Estimates, from a fitted model

Columns: ML-estimated band gap [electron-volts]; ML-estimated formation enthalpy [eV/atom]; ML-estimated melting temperature [kelvin]; ML-estimated highest optical phonon frequency [cm⁻¹]
Cs0.3Rb0.7Pt2Se3: 1.38 -0.65 1100 240
Na0.8Ag0.2Cl: 5.03 -1.8 770 190
BeLiSbSe3: 1.59 -0.75 970 520
O4Sr2Zr: 5.24 -3.5 2600 660
Cd0.16Hg0.84Te: 0.14 -0.21 930 150
Rh0.9Ta0.1S2: 0.73 -0.58 1500 430
Ir3Mg2O26Tb6Zn9: 1.59 -2.4 1700 700
RbTaS3: 1.05 -1.3 1300 420
Al2Ba2O11Te2: 4.26 -2.5 1800 790
BSbSe2Si: 1.50 -0.25 990 920
AlCdInS4: 3.23 -1.0 1400 430
ErO9SbW2: 3.38 -2.4 1300 970
Sr2NiW0.92Mo0.08O6: 2.95 -2.6 2200 860
TlAu0.9V0.1Cl4 [C2/c]: 2.13 -0.73 490 400
Bi2Te0.5S2.5: 0.43 -0.29 1000 250
Ba2NbO6W: 0.77 -2.9 2200 740
Ag2Hg3Se4: 0.72 -0.20 920 200
CuI4K2V: 2.36 -1.1 840 210
PRb: 1.31 -0.50 900 430
Ca2HO14Sb7: 3.10 -1.8 1000 1100
Pr2O2.82Mn0.18 [C2/m]: 3.09 -3.6 2100 520
ZnS0.96Te0.04: 3.43 -1.0 1800 320
Mg2.3Ba0.7P2: 1.83 -1.0 1800 340
K0.08Na0.92Ba2Cu3S5 [C2/m]: 0.44 -1.2 1200 420